ML-r²SCAN+rVV10 gives non-crystalline 41.6B2O3–40.9SiO2–13.1BaO–4.4Y2O3 (mol%) (remark: a learned potential made the glass) a tensile modulus of 44 GPa.
an ML model of the study of adsorption in HSE06+D4 (starting from r²SCAN+rVV10's structures) gives a (0001) slab of WIr3 intermetallic (P6_3/mmc) an adsorption energy E_ads of CO calculated using HSE06 with the D4 dispersion correction of -2.3 eV.
ML-r²SCAN+rVV10 with HSE06 band edges gives Al(111) on WO3(010) (monoclinic tungsten trioxide structure) a Φ_Bn of -0.1 eV.
ML-r²SCAN+rVV10 predicts that C16H28N2O10ClS4 (P-1) has an electron effective mass of 11 m_0.